Estimates, from a fitted model

# ML-estimated heat conductivity [W/(cm K)]; ML-estimated formation energy [eV atom⁻¹]; ML-estimated coefficient of linear thermal expansion [10⁻⁶ K⁻¹]; ML-estimated shear modulus [gigapascals]; ML-estimated average volume per atom [Å³]
PbRb4Cl6 = 0.0047, -1.92, 36, 7.1, 33.9
cubic Sn12Re4Eu (Im-3, No. 204) = 0.040, -0.10, 12, 47, 22.6
RbSbAu = 0.011, -0.40, 30, 13, 33.2
Na3SeO4F = 0.018, -1.87, 27, 20, 13.70
Cd0.92Be0.08Te = 0.021, -0.49, 6.1, 15, 32.3
Sr2TmSbO6 = 0.029, -3.06, 8, 78, 13.82
CoC2O5 = 0.042, -1.44, 14, 37, 10.44
hexagonal BiLuSr (P-62m, No. 189) = 0.024, -0.80, 15, 28, 31.9
ZnSiPSb = 0.09, -0.20, 6.3, 42, 22.7
Ga2CaSiS6 = 0.012, -1.24, 10, 23, 21.4
Sn5BaGe3Te9S3 = 0.0044, -0.45, 16, 13, 30.7
Ga5Yb3O12 = 0.059, -2.86, 7.4, 80, 11.39
Dy2Mg2Ag2Ge3 = 0.18, -0.56, 15, 49, 20.0
Fe0.8184Os0.2046Sb = 0.024, -0.07, 13, 63, 17.77
HoAl2.9Y0.1In4O12 = 0.034, -2.73, 8, 80, 11.23
monoclinic VHfSb4 (Cm, No. 8) = 0.021, -0.37, 12, 45, 22.2
Au7Zn7K4 = 0.37, -0.27, 24, 18, 21.7
Cd0.8Be0.2Te = 0.018, -0.47, 6.7, 17, 30.9
Sn0.24Te0.28Zn0.76Se0.72 = 0.013, -0.61, 10, 20, 26.0
Cs0.96Rb0.04AlSi = 0.030, -0.20, 19, 19, 31.6
Sc0.8Ho0.2HO2 = 0.033, -2.89, 9, 55, 10.09
Be2K3Br7 = 0.0074, -1.70, 38, 7.2, 30.1
RbAgI2 = 0.0033, -1.01, 33, 6.0, 39.1
Na8GeS6 = 0.016, -1.21, 27, 14, 22.4